Surrogate-model predictions

According to surrogate HSE, a nearest-neighbor Li_i–C_O pair in monoclinic ordered Hf0.5Zr0.5O2 in Pc, no. 7 (ordered alloy) has a complex binding energy (EF = Ev + Eg/2, positive if bound) of -0.27 eV.
At the ML-estimated HSE level, a nearest-neighbor Te_O–In_Zr pair in baddeleyite (ZrO2) shows a complex binding energy ((In_Zr–Te_O)^{•••} formed from In_Zr′ + Te_O^{••••}, positive if bound) of 1.66 eV.
According to ML-estimated HSE, a nearest-neighbor Cu_i–Mg_C pair in cubic diamond (C) has a complex binding energy ((Mg_C–Cu_i)′ formed from Mg_C′′ + Cu_i^{•}, positive if bound) of 3.99 eV.
At the ML-predicted HSE level, an interstitial vanadium atom adjacent to Cl at the Sb position in GaSb shows a complex binding energy (neutral defects, positive if bound) of 0.8 eV.
At the ML-HSE level, B on C's site next to Mg on Si's site in 4H-SiC in P63mc shows a complex binding energy ((B_C–Mg_Si)^{×} formed from B_C^{×} + Mg_Si^{×}, positive if bound) of 1.4 eV.
At the estimated HSE level, W on Be's site next to interstitial H in wurtzite BeO in P63mc shows a complex binding energy ((W_Be–H_i)^{×} formed from W_Be^{•} + H_i′, positive if bound) of 2.67 eV.
According to ML-predicted HSE, a nearest-neighbor La_In–La_In pair in cubic In2O3 has a complex binding energy (neutral defects, positive if bound) of 0.03 eV.
According to ML-predicted HSE, a nearest-neighbor Re_Ga–Mo_Ga pair in β-Ga2O3 in C2/m, no. 12 has a complex binding energy (neutral defects, positive if bound) of 0.25 eV.
At the ML-predicted HSE level, a nearest-neighbor W_Hf–Sr_Hf pair in orthorhombic HfO2 in Pca21, no. 29 shows a complex binding energy ((Sr_Hf–W_Hf)′′ formed from Sr_Hf′′ + W_Hf^{×}, positive if bound) of 0.16 eV.
According to estimated HSE, Bi on Ge's site next to interstitial Cr in diamond-cubic Ge in Fd-3m has a complex binding energy (neutral defects, positive if bound) of 0.21 eV.
According to ML-predicted HSE, Sb on Al's site next to Zr on Al's site in wurtzite AlN in P63mc has a complex binding energy (neutral defects, positive if bound) of 0.97 eV.
At the surrogate HSE level, a nearest-neighbor Zn_Si–Ge_Si pair in beta-Si3N4 shows a complex binding energy ((Ge_Si–Zn_Si)′′ formed from Ge_Si^{×} + Zn_Si′′, positive if bound) of -0.05 eV.
At the surrogate HSE level, a nearest-neighbor Cu_i–Mg_Si pair in alpha-quartz SiO2 shows a complex binding energy ((Mg_Si–Cu_i)′′′ formed from Mg_Si′′ + Cu_i′, positive if bound) of -0.39 eV.
According to ML-estimated HSE, a nearest-neighbor Cr_i–Ta_W pair in 2H-WSe2 has a complex binding energy (EF = Ev + Eg/2, positive if bound) of 1 eV.
At the ML-HSE level, Ga on Mo's site next to P on S's site in 2H-MoS2 in P63/mmc shows a complex binding energy ((Ga_Mo–P_S)′′ formed from Ga_Mo′ + P_S′, positive if bound) of -0.16 eV.
According to surrogate HSE, a nearest-neighbor C_i–Si_Zn pair in ZnSe has a complex binding energy ((Si_Zn–C_i)^{•} formed from Si_Zn^{••} + C_i′, positive if bound) of 1.58 eV.
According to estimated HSE, a nearest-neighbor H_i–Fe_La pair in hexagonal La2O3 in P-3m1, no. 164 has a complex binding energy (neutral defects, positive if bound) of 2.95 eV.
According to ML-HSE, a nearest-neighbor Zn_Al–Mo_Al pair in alpha-Al2O3 has a complex binding energy (EF = Ev + Eg/2, positive if bound) of 0.57 eV.
At the ML-estimated HSE level, a nearest-neighbor Na_Cd–Ag_Cd pair in CdTe shows a complex binding energy ((Ag_Cd–Na_Cd)′ formed from Ag_Cd^{×} + Na_Cd′, positive if bound) of 0.07 eV.
According to estimated HSE, F on P's site next to Te on P's site in zinc-blende GaP in F-43m has a complex binding energy ((F_P–Te_P)^{•} formed from F_P^{×} + Te_P^{•}, positive if bound) of 0.71 eV.
According to ML-predicted HSE, a nearest-neighbor O_i–As_N pair in GaN has a complex binding energy ((As_N–O_i)^{•} formed from As_N^{•} + O_i^{×}, positive if bound) of 0.67 eV.
According to ML-HSE, a nearest-neighbor C_i–Li_Ga pair in GaAs has a complex binding energy (neutral defects, positive if bound) of 1.99 eV.
At the estimated HSE level, a nearest-neighbor Li_Al–Ga_La pair in rhombohedral LaAlO3 shows a complex binding energy ((Ga_La–Li_Al)^{×} formed from Ga_La^{×} + Li_Al^{×}, positive if bound) of 0.84 eV.
According to ML-estimated HSE, a nearest-neighbor O_N–Mg_Si pair in orthorhombic Si2N2O in Cmc21, no. 36 has a complex binding energy (p-type limit, EF = Ev, positive if bound) of 1 eV.
According to ML-predicted HSE, a nearest-neighbor Sc_Y–Ba_Y pair in bixbyite Y2O3 has a complex binding energy ((Ba_Y–Sc_Y)′ formed from Ba_Y′ + Sc_Y^{×}, positive if bound) of 0.22 eV.
At the ML-HSE level, I on F's site next to interstitial O in CaF2 in Fm-3m shows a complex binding energy ((I_F–O_i)^{••} formed from I_F^{••} + O_i^{×}, positive if bound) of 1.72 eV.
At the ML-estimated HSE level, a nearest-neighbor C_i–Te_O pair in rutile SnO2 shows a complex binding energy (neutral defects, positive if bound) of 0.49 eV.
At the estimated HSE level, a nearest-neighbor Ti_B–Mg_B pair in hexagonal BN shows a complex binding energy ((Mg_B–Ti_B)′ formed from Mg_B′ + Ti_B^{×}, positive if bound) of 0.66 eV.
According to ML-estimated HSE, Ca on Ti's site next to a vacancy of Ti in rutile TiO2 in P42/mnm has a complex binding energy (EF = Ev + Eg/2, positive if bound) of -0.33 eV.
At the ML-HSE level, a nearest-neighbor Cu_i–Mg_Ge pair in zincblende Si0.5Ge0.5 (ordered alloy) shows a complex binding energy ((Mg_Ge–Cu_i)′ formed from Mg_Ge′′ + Cu_i^{•}, positive if bound) of 1.08 eV.
According to estimated HSE, a nearest-neighbor N_i–Ca_Ti pair in tetragonal SrTiO3 has a complex binding energy ((Ca_Ti–N_i)^{×} formed from Ca_Ti′′ + N_i^{••}, positive if bound) of 0.46 eV.